Machine-learning estimates, not calculations

formula, functional, remark, work of separation [J/m2]
strontium sulfide (100) with a FeAl₃Si₂(100) overlayer, ML-r²SCAN+rVV10, this method failed a lab check: work of separation, 0.64
TaNi₃(010) with a titanium monoselenide (101̄0) overlayer, ML-r²SCAN+rVV10, -, 3.11
GST(0001) with a V₆C₅(0001) overlayer, ML-r²SCAN+rVV10, this method failed a lab check: work of separation, 1.34
ZrGeTe₄(010) with a lithium sulfide (110) overlayer, ML-r²SCAN+rVV10, -, 0.28
F-43m CuI(110) on R-3m Ba3Nb2O8(0001), ML-r²SCAN+rVV10, -, 0.28
cadmium tin phosphide (110) with a calcium zirconate (001) overlayer, ML-r²SCAN+rVV10, -, 1.26
magnesium tungstate (110) with a rubidium hydride (110) overlayer, ML-r²SCAN+rVV10, -, 0.85
cadmium diarsenide (100) with a ditungsten carbide (010) overlayer, ML-r²SCAN+rVV10, this method failed a lab check: work of separation, 2.29
P63/mmc Tm(10-11) on P6222 NbGe2(10-10), ML-r²SCAN+rVV10, -, 3.25
Co₂FeAl(111) with a PrHg(110) overlayer, ML-r²SCAN+rVV10, -, 3.06
tungsten trioxide (1̄01) covered by nickel monoaluminide (110), ML-r²SCAN+rVV10, this method failed a lab check: a work of adhesion's change between two substrates, 0.96
rock-salt niobium nitride (100) with a cadmium(0001) overlayer, ML-r²SCAN+rVV10, -, 1.06
Fm-3m LiF(100) on Pnma LaLuO3(100), ML-r²SCAN+rVV10, -, 0.67
zirconium dodecaboride (100) with a body-centered cubic tungsten(111) overlayer, ML-r²SCAN+rVV10, -, 5.04
iron diarsenide (010) with a gold(I) iodide (001) overlayer, ML-r²SCAN+rVV10, -, 0.25
P4/mmm TiAl(110) on Fm-3m Cu(111), ML-r²SCAN+rVV10, -, 3.21